Machine-learning estimates, not calculations

W(110) (Im$\bar{3}$m)/GaP(110) (F$\bar{4}$3m) was studied in ML-estimated r2SCAN+rVV10 (remark: this method failed a lab check: work of separation), where its work of separation equals 3.06 J/m².
Cr(110) on MgF2(110) (rutile structure) was studied in ML-estimated r2SCAN+rVV10 (remark: this method failed a lab check: a work of adhesion's change between two substrates), where its work of separation equals 0.84 J/m².
Ir$_{3}$Si(001) (I4/mcm)/GeAsSe(001) (Pnna) was studied in ML-estimated r2SCAN+rVV10 (remark: this method failed a lab check: work of separation), where its work of separation equals 2.07 J/m².
Within ML-estimated r2SCAN+rVV10, Fm-3m Ir(100) on P63mc GaN(10-10) (remark: this method failed a lab check: work of separation) is found to have a work of separation of 3.07 J/m².